Compound, Space group, Method, Pressure coefficient of the band gap dE_g/dP [meV/GPa]
MgSiO3, "C2/c, #15", ML-DFT-r2SCAN, 39
radium strontium oxide RaSr3O4, "C2/m, #12", ML-DFT-r2SCAN, -20
cesium rubidium zinc oxide CsRbZn3O4, "C2/c, #15", ML-DFT-r2SCAN, 46
sodium copper niobium selenide NaCu2NbSe4, "Ama2, #40", ML-DFT-r2SCAN, -38
barium yttrium tin telluride Ba2YSnTe4, "Pbcn, #60", ML-r²SCAN+rVV10, -73
GaCd4O(BO3)3, "Cm, #8", ML-DFT-r2SCAN, 39
lithium hafnium zirconium nitride Li6Hf2ZrN6, "P-31m, #162", ML-DFT-r2SCAN, -3
ZnGa2Te2S2, C2, ML-r²SCAN+rVV10, 32
rhodium aluminum selenide RhAlSe3, "I-42m, #121", ML-r²SCAN+rVV10, -11
Ba8Cu4(AsO4)7(PO4), "P-1, #2", ML-r²SCAN+U, 7
KGa(PO4)F, Pna21, ML-DFT-r2SCAN, 81
barium hydride BaH2, "Pnma, #62", ML-DFT-r2SCAN, -13
YAgSSe, "Cmm2, #35", ML-r²SCAN+rVV10, -9
MnPd2O6, P-31m, ML-DFT-r2SCAN, -32
C12H26Cl2Br2O4Pd, "P-1, #2", ML-r²SCAN+rVV10, -21
BaVCuO3F, "Pmmn, #59", ML-r²SCAN+U, -1
Sc6In4Co6Cu4O25, "P-4m2, #115", ML-DFT-r2SCAN, 5
YIn(TaO4)2, "I-4m2, #119", ML-DFT-r2SCAN, 35
ZnInAsTe, "I212121, #24", ML-r²SCAN+rVV10, 83
Al9Cd3HgSb9Te6, "P212121, #19", ML-DFT-r2SCAN, 56
cadmium chromium tungsten oxide Cd3Cr2WO9, "P63/mmc, #194", ML-r²SCAN+U, -10
barium silver oxide BaAg2O2, "I41/amd, #141", ML-DFT-r2SCAN, -2
Ba8Sr8As8SOF4, "P-1, #2", ML-r²SCAN+rVV10, -27
Ga(BF4)2, "C2/m, #12", ML-r²SCAN+U+rVV10, -30
lanthanum strontium telluride La2SrTe4, "Pnma, #62", ML-DFT-r2SCAN, -60
H23C29Se4NO6, "P-1, #2", ML-r²SCAN+rVV10, -82
ordered Ca0.75Sr0.25O, "Pm-3m, #221", ML-DFT-r2SCAN, -8
NH4(HF)3F, R3c, ML-r²SCAN+rVV10, 139
La2SiS4(HfS3), "P-1, #2", ML-DFT-r2SCAN, -16
CaH4C4O6, "I222, #23", ML-DFT-r2SCAN, -29
KN2SSe2F5, P21/m, ML-r²SCAN+rVV10, -60